A fitted model's guesses for possibly hypothetical materials (not calculations):

Calculations on the (201) surface of YNiRu2C (space group P4/mmm) with ML-r2SCAN yield a work function of 3.93 eV. Calculations on rhombohedral Zn2Cu3Ga(02-21) (space group R-3m) with ML-r2SCAN yield a work function of 4.47 eV.